crystal & space group & system & functional & remark & transition level above valence band (0/-1) [eV] \\
\hline
YAs$_3$O$_9$ & Cc, #9 & arsenic vacancy & ML-r²SCAN with HSE06 band edges & further charges may be stable & 2.95 \\
KNaTe & Pnma, #62 & substitutional nitrogen impurity at the tellurium site & ML-HSE & further charges may be stable & 2.30 \\
Ga$_2$TeS$_2$ & Cc, #9 & substitutional silver impurity at the gallium site & ML-r²SCAN+rVV10 with HSE06 band edges & further charges may be stable & 0.71 \\
CdO (cadmium monoxide) & F$\bar{4}$3m, #216 & oxygen vacancy & ML-DD-RSH-CAM & further charges may be stable & 2.07 \\
NaAlGe$_2$O$_6$ & C2/c, #15 & substitutional fluorine impurity at the oxygen site & ML-r²SCAN with HSE06 band edges & further charges may be stable & 4.16 \\
BeP$_2$ (beryllium diphosphide) & P2$_1$/c, #14 & phosphorus vacancy & ML-r²SCAN with HSE06 band edges & further charges may be stable & 1.32 \\
CaSnO3 & Pnma & Fe on Sn's site & ML-HSE & further charges may be stable & 1.56 \\
MoSe$_2$ (molybdenum(IV) selenide) & R3m, #160 & substitutional niobium impurity at the molybdenum site & ML-DD-RSH-CAM & further charges may be stable & 0.06 \\
C$_{15}$H$_{17}$NO$_4$ & C2/c, #15 & substitutional silicon impurity at the carbon site & ML-r²SCAN with HSE06 band edges & further charges may be stable & 3.52 \\
NdPS & Pnma, #62 & substitutional nitrogen impurity at the sulfur site & ML-r²SCAN with HSE06 band edges & further charges may be stable; 4f levels left out & 0.38 \\
AgAuF$_4$ (silver tetrafluoroaurate) & I4/mcm, #140 & substitutional chlorine impurity at the fluorine site & ML-HSE & further charges may be stable & 2.46 \\
barytocalcite barium calcium carbonate & - & substitutional lithium impurity at the calcium site & ML-DD-RSH-CAM & further charges may be stable & 2.18 \\
MoS$_2$ (moly disulfide) & P6$_3$/mmc, #194 & substitutional iron impurity at the molybdenum site & ML-r²SCAN+rVV10 with HSE06 band edges & further charges may be stable & 0.67 \\
TiNb3O6 & R-3 & F on O's site & ML-r²SCAN with HSE06 band edges & further charges may be stable & 1.38 \\
SiCaS$_3$ & P2$_1$/m, #11 & substitutional aluminum impurity at the silicon site & ML-r²SCAN+rVV10 with HSE06 band edges & further charges may be stable & 0.84 \\
Na$_2$PdS$_2$ & Immm, #71 & substitutional nitrogen impurity at the sulfur site & ML-r²SCAN with HSE06 band edges & further charges may be stable & 1.83 \\
KTbSe4 & P4/nbm & Tb vacancy & ML-r²SCAN with HSE06 band edges & further charges may be stable; 4f levels left out & 0.13 \\
Ge$_3$O$_4$ & P4$_2$/mbc, #135 & substitutional chlorine impurity at the oxygen site & ML-r²SCAN with HSE06 band edges & further charges may be stable & 2.49 \\
PtZrO4 & Cmmm & N on O's site & ML-r²SCAN with HSE06 band edges & further charges may be stable & 1.59 \\
BaS (barium monosulfide) & Fm$\bar{3}$m, #225 & substitutional nitrogen impurity at the sulfur site & ML-r²SCAN+rVV10 with HSE06 band edges & further charges may be stable & 2.03 \\
GaAl$_3$P$_4$ & P$\bar{4}$3m, #215 & substitutional carbon impurity at the phosphorus site & ML-r²SCAN with HSE06 band edges & further charges may be stable & 0.09 \\
SrWON$_2$ & P1, #1 & substitutional carbon impurity at the nitrogen site & ML-r²SCAN with HSE06 band edges & further charges may be stable & 0.65 \\
Sr$_7$Hf(BO$_3$)$_6$ & R$\bar{3}$, #148 & substitutional niobium impurity at the hafnium site & ML-HSE & further charges may be stable & 4.18 \\
stannite Cu$_2$CdSnTe$_4$ & - & substitutional lithium impurity at the cadmium site & ML-r²SCAN+rVV10 with HSE06 band edges & further charges may be stable & 0.03 \\
tetragonal PtRb2Cl4 & #139 & chlorine self-interstitial (Cl_i) & ML-DD-RSH-CAM & further charges may be stable & 2.90 \\
Cu$_2$HgSiTe$_2$S$_2$ & C2, #5 & substitutional niobium impurity at the tellurium site & ML-r²SCAN with HSE06 band edges & further charges may be stable & 0.65 \\
CuGaS2 & I-42d & Cu on Ga's site & ML-HSE & further charges may be stable & 0.34 \\
SrBi$_2$Ta$_2$O$_9$ (strontium bismuth tantalum oxide) & Cmc2$_1$, #36 & substitutional tungsten impurity at the tantalum site & ML-HSE & further charges may be stable & 3.78 \\
Ag2GaAlO4 & P-3m1 & Mg on Ga's site & ML-DD-RSH-CAM & further charges may be stable & 0.48 \\
CdZnSe$_2$ & I$\bar{4}$2d, #122 & antisite selenium on the cadmium sublattice & ML-r²SCAN+rVV10 with HSE06 band edges & further charges may be stable & 1.70 \\
Zr$_2$SeS$_3$ & C2/m, #12 & substitutional nitrogen impurity at the selenium site & ML-r²SCAN+rVV10 with HSE06 band edges & further charges may be stable & 0.00 \\
InGaN$_2$ & Pmc2$_1$, #26 & substitutional calcium impurity at the indium site & ML-DD-RSH-CAM & further charges may be stable & 0.30 \\